A machine-learned model estimated all of the following values to approximate the stated functional; they are not calculations or measurements. Some random noise has been added.

With the estimated r2SCAN functional, the energy of segregation (dopant at the optimal interface site minus dopant in the semiconductor) for an extra Al atom between lattice sites at the plane of contact between EuSi2 and SiGe(001) (remark: an idealized interface) works out to about -2.6 eV.
The value we adopt for the estimated r2SCAN interface segregation energy of Bi at a site normally held by Si at the interface between Mg and Si(110) (remark: an idealized interface) is -1.4 eV.
Estimated r2SCAN predicts the dopant segregation energy (positive if the dopant prefers the semiconductor interior to every interface site) for the W_i defect at the junction of Al and Ge(001) (remark: an idealized interface) to be -4.23 eV.
If you need the minimum segregation energy (interface minus semiconductor interior, at the most favourable site) for substitutional S at the junction of ScB2 and Si(001) (remark: an idealized interface), estimated r2SCAN gives about -3.28 eV.
We consider N on the Si sublattice placed at the YRh2-on-Si(001) interface (remark: an idealized interface), for which the estimated r2SCAN segregation energy is -2.80 eV.
The estimated r2SCAN segregation energy (negative when the best interface site is more stable than a site inside the semiconductor) for an interface between PdGa5 and Si(110) containing interstitial Na (remark: an idealized interface) is -2.0 eV.
